Surrogate-model predictions

compound & method & remark & work of separation [J/m²] \\
\hline
Pm-3m KHgF3(110) with a P2_1/c LaTaO4(001) overlayer & ML-predicted r2SCAN+rVV10 & - & 1.21 \\
Fm-3m ThN(111) on P63mc InN(11-20) & ML-predicted r2SCAN+rVV10 & this method failed a lab check: work of separation & 3.37 \\
I4/mmm TiAl3(112) on P63/mmc Ti(10-11) & ML-predicted r2SCAN+rVV10 & - & 3.73 \\
R-3 CaPtF6(01-12) with a Pm-3m SrHg(110) overlayer & ML-predicted r2SCAN+rVV10 & this method failed a lab check: work of separation & 3.99 \\